Surrogate-model predictions

crystal & symmetry & case & functional & remark & result \\
\hline
monoclinic Ga2O3 & - & single B atom replacing Ga in the first coordination shell of Li on the Ga sublattice & ML-predicted HSE06 & shallow levels aren't counted & position of the +1/0 level above the VBM 1.1 eV \\
In0.5Ga0.5As, with In and Ga in alternate (001) planes (the real alloy is mostly random) & - & interstitial Li atom in the first coordination shell of a single Ta atom replacing In & ML-predicted HSE06 & - & neutral complex dissociation energy 0.13 eV \\
bixbyite In2O3 & - & Ge_In-N_i complex & ML-predicted HSE06 & - & reaction energy gain for Ge_In(+1) + N_i(-1) → Ge_In–N_i(0) 0.95 eV \\
α-Al2O3 & R-3c & complex of Ni on the Al site and Ti on the Al site & ML-estimated HSE06 & - & charge-neutral pair binding energy 2.66 eV \\
zinc-blende GaAs & F-43m & Cu on Ga's site next to W on Ga's site & ML-HSE06 & - & binding energy when E_F lies at the conduction band's bottom 0.27 eV \\
HfSiO4 & I41/amd & Zr on Si's site next to interstitial Na & estimated HSE06 & - & energy lowering upon pairing, Zr_Si(0) + Na_i(-1) → Zr_Si–Na_i(-1) 0.95 eV \\
4H-SiC & - & extra, interstitial Mn atom beside a Cu_i interstitial & ML-estimated HSE06 & - & binding energy associated with Cu_i(0) + Mn_i(0) → Cu_i–Mn_i(0) 1.25 eV \\
h-BN & P63/mmc & Hf replacing a B atom next to a Ta atom occupying a B site & ML-estimated HSE06 & - & pair binding energy at total charge -2 1.41 eV \\
monoclinic ZrO2 & - & Ni_Zr-Ti_Zr complex & surrogate HSE06 & - & complex binding energy with E_F at mid-gap 0.23 eV \\
α-quartz GeO2 & P3121 & carbon replacing an oxygen atom beside carbon substituting for germanium & estimated HSE06 & - & binding energy for all-neutral constituents 1.73 eV \\
diamond (C) & - & nearest-neighbor pair of interstitial Cu and an extra, interstitial C atom & estimated HSE06 & - & pair binding energy at total charge +1 2.21 eV \\
InGaZnO4 & P2/m & nearest-neighbor pair of a vacant Zn site and Sb at an In site, an ordered alloy & estimated HSE06 & shallow levels aren't counted & location of ε(+2/+1) above the valence band edge 0.55 eV \\